Rough figures, taken from calculations and perturbed at random.

In this work, the energy of the highest-lying transition state in which the impurity atom moves for v_Ti-mediated Ni_Ti diffusion in hcp Ti (No. 194) at the approximate DFT (r2SCAN) level is about 0.6 eV.
Based on approximate DFT (r2SCAN), the activation energy for diffusion for v_Au-mediated Ru_Au diffusion in Au is estimated at 1.71 eV.
When Cd(0001)/HfS₂(0001) (remark: this method failed a lab check: a barrier's change between two metals on one substrate) is treated with approximate r2SCAN+rVV10 with HSE06 band edges, the Schottky barrier to the valence band is about 1.56 eV.
At the approximate DFT (r2SCAN) level, the upper bound on the 3D migration barrier for migration of the H interstitial in polar orthorhombic HfO₂ (No. 29, charge state -1) is about 1.78 eV.
The approximate HSE06 with spin–orbit coupling prediction for the change in electron Schottky barrier height of a-Ti₀.₅₀(Si,Ge)0.50/Si₀.₅Ge₀.₅ contact sample 10 with Al incorporated on Ge site 2 (layer 1, neighbouring atoms: 3 Ti, 2 Ge, 1 Si) is -0.02 eV.
Question: For Cu₃Al(021) grown on InSe(0001) [P6̄m2] (remark: this method failed a lab check: work of separation), what is the W_sep in approximate r2SCAN+rVV10? Answer: 0.2 J/m2.
Going by approximate r2SCAN with HSE06 band edges, the Schottky barrier to the valence band for a Dy/BeTe(001) Schottky junction (remark: this method failed a lab check: a barrier's change between two contacts on one III–V crystal; this method failed a lab check: a barrier's change between two nitrides or other such compounds on Si or Ge; 4f levels left out) should be 1.05 eV.
Note on v_P-mediated As_P diffusion in GaP (charge state -1): energy of the highest-lying transition state in which the impurity atom moves with approximate DFT (r2SCAN) is 2.60 eV.
For a defect pair of a H interstitial defect and a native O interstitial (Hᵢ–Oᵢ) in monoclinic ZrO₂, the approximate hybrid DFT (HSE06) binding energy (positive means attraction) for Hᵢ⁺ + Oᵢ²⁻ -> (Hᵢ-Oᵢ)⁻ is about 0.9 eV.
Approximate r2SCAN with HSE06 band edges Schottky barrier to the conduction band for a Ta₃Au/F-terminated diamond(100) Schottky junction (remark: this method failed its lab check): about 0.8 eV.
